Surrogate-model predictions

| Compound | System | Functional | Remark | Result |
|---|---|---|---|---|
| β-Si₃N₄ | Si-site Be neighboring Si-site K (BeSi–KSi) | ML-estimated HSE06 hybrid DFT | - | pairing energy ((Be_Si–K_Si)′′′′ from Be_Si′′ + K_Si′′, energy cost of separating the pair) -0.88 eV |
| alpha-Al₂O₃ | Al-site Nb neighboring the H interstitial (Nb_Al–Hᵢ) | estimated HSE06 hybrid DFT | shallow levels aren't counted | (1-/0) charge transition level above the VBM 6.12 eV |